Estimated by a model fitted to DFT

According to ML-estimated HSE06, the (Y_{Hf} + Ni_{i}) complex in ferroelectric orthorhombic HfO2 (remark: shallow levels aren't counted) has a charge-state transition level (+2/+1) referenced to the VBM of 1.32 eV.